Surrogate-model predictions

{"formula": "polar orthorhombic hafnium dioxide", "sg": "Pca21", "case": "(Al_Hf–Be_Hf) defect complex", "xc": "estimated DFT-HSE06", "binding energy (positive if they attract) (Fermi level at mid-gap) [eV]": 0.05}
{"formula": "alpha-quartz silicon dioxide", "sg": "P3221", "case": "(C_O–O_i) defect complex", "xc": "estimated DFT-HSE06", "remark": "shallow levels aren't counted", "transition level below conduction band (+2/+1) [eV]": 5.97}